Estimated by a model fitted to DFT

Compound	Symmetry	Case	Method	Remark	Result
zinc-blende GaAs	-	missing Ga atom next to an extra, interstitial F atom	surrogate HSE06	shallow levels aren't counted	transition level above valence band (-1/-2) 0.57 eV
wurtzite GaN	-	substitutional Na on the Ga sublattice beside Mn on the Ga site	surrogate HSE06	-	binding energy (positive if they attract) (Mn_Ga(+1) + Na_Ga(0) → Mn_Ga–Na_Ga(+1)) 1.35 eV
cubic Sc2O3	Ia-3	Te in place of one O atom paired with a Cr interstitial	ML-HSE06	shallow levels aren't counted	energy of the +5/+3 transition below the conduction band bottom 4.56 eV
Ga2O3	C2/m	Cu_Ga bound to a nearest-neighbour Ga vacancy in charge state -4, β-phase	ML-estimated HSE06	-	activation energy for migration 1.93 eV
monoclinic ZrO2	P21/c	Hf on Zr's site next to Se on O's site	ML-HSE06	shallow levels aren't counted	+5/+4 level relative to the VBM 0.19 eV
zinc-blende ZnS	-	interstitial Pt atom in charge state +2	ML-estimated r2SCAN	-	migration barrier 0.93 eV
diamond	-	substitutional As on the C sublattice diffusing with a C vacancy with charge -1	ML-HSE06	-	migration barrier 8.42 eV
quartz-type GeO2	-	nearest-neighbor pair of a Fe_Ge substitution and Cl substituting for O	estimated HSE06	-	complex binding energy for total charge 0 1.51 eV
3C-SiC	-	S_C + V_C complex, q = +2	ML-predicted r2SCAN	-	long-range migration barrier 5.26 eV
rock-salt MgO	-	F in place of one O atom paired with Zr at a Mg site	ML-estimated HSE06	shallow levels aren't counted	E_C − ε(+3/+2) 2.45 eV
InGaZnO4	P2/m	nearest-neighbor pair of a missing Zn atom and As replacing a Zn atom, an ordered alloy	ML-predicted HSE06	-	binding energy for all-neutral constituents 4.31 eV
α-quartz SiO2	P3221	nearest-neighbor pair of an extra, interstitial C atom and Be on the Si site	ML-predicted HSE06	shallow levels aren't counted	transition level above valence band (-1/-2) 6.64 eV